Q: What does ML-HSE06 give for BMn₃S₁₉Ti₆ (P2₁/m, no. 11)?
A: The predicted band gap is 0.00 eV.

Q: What does ML-r2SCAN+rVV10 with HSE06 band edges give for Tb on Hf's site in Hf3ZrS8 (R-3m) (in the growth that favours it most) (remark: further charges may be stable)?
A: The formation energy with Fermi level in mid gap is 1.04 eV.

Q: What does ML-r2SCAN give for O₄ScTa (I-4m2, no. 119) (remark: without LO-TO splitting)?
A: The highest zone-center phonon frequency is 773 cm⁻¹.

Q: What does ML-r2SCAN give for LaPdGa2 (Cmmm)?
A: The bulk modulus is 90 GPa.

Q: What does ML-r2SCAN give for ordered GaGe₀.₇₅Si₀.₂₅Se (R-3m, no. 166)?
A: The mean lattice thermal conductivity with one isotope of each element at 300 K by the Boltzmann equation in r2SCAN is 14.9 W/(m K).

Task: estimate the ML-r2SCAN result for Fe5Co (C2/m).
Answer: plasma frequency 6.18 eV

Task: estimate the ML-r2SCAN result for As₈Sc₃Y₅ (R-3m, no. 166).
Answer: predicted band gap 0.00 eV

Q: What does ML-r2SCAN+rVV10 give for Fm-3m Cu(100) on Cmc21 MoP2(111) (remark: this method failed a lab check)?
A: The work of separation is 2.70 J/m².

Q: What does ML-r2SCAN+U give for CrLi₄O₆Ta (C2, no. 5)?
A: The shear modulus is 76 GPa.

Q: What does an ML model of a dielectric-dependent hybrid with spin–orbit coupling give for the interface of β-Ga₂O₃ with β-Al₁.₂₅In₀.₅Ga₀.₂₅O₃ on a (−201) β-Al₁.₂₅In₀.₂₅Ga₀.₅O₃ substrate (remark: this method failed a lab check)?
A: The electron barrier from the first layer into the second is 0.60 eV.

Q: What does ML-r2SCAN give for an amorphous SiO₂–HfO₂ dielectric stack incorporating a layer of Pb–C–O with cation fractions of 75% Pb and 25% C (remark: a learned potential made the glass; this method failed a lab check; the HfO2 is largely crystalline)?
A: The threshold shift is -0.890 V.

Q: What does ML-r2SCAN give for CrIr₂Zn(001) (P4/mmm, no. 123)?
A: The adsorption energy of H2O by r2SCAN is -0.48 eV.

Q: What does ML-r2SCAN give for CaMnP₂Zn (P3m1, no. 156) (remark: without LO-TO splitting)?
A: The highest zone-center phonon frequency is 319 cm⁻¹.

Q: What does ML-r2SCAN+rVV10 give for monolayer GeSe on TiTe2?
A: The unrelaxed work of separation is 0.33 J/m².

Q: What does ML-r2SCAN+rVV10 give for monolayer PdS2 on TiN(110)?
A: The unrelaxed work of separation is 2.48 J/m².

Task: estimate the ML-r2SCAN result for LaYMo2N6 (Pbcn) (temperature: 300).
Answer: mean lattice thermal conductivity with one isotope of each element at 300 K by the Boltzmann equation in r2SCAN 2.95 W/(m K)